Estimated by a model fitted to DFT

With surrogate HSE06, we obtain for interstitial Cu atoms carrying total charge 0 in SiC [P63mc] (4H) an activation energy for migration of 1.16 eV. Calculations on In at a site normally held by Hf immediately neighbouring one K atom in an interstitial position in HfO2 [Pca21] with ML-estimated HSE06 (remark: shallow levels aren't counted) yield a 0/-2 ionization level above the VBM of 5.71 eV. Calculations on a complex of a N interstitial and a Ni_i interstitial in θ-Al2O3 with surrogate HSE06 (remark: shallow levels aren't counted) yield a ε(0/-1) above the valence band maximum of 4.48 eV. With ML-estimated r2SCAN, we obtain for mobile interstitial Pt, q = +4 in ZrO2 [P42/nmc] (tetragonal) a migration barrier of 2.84 eV.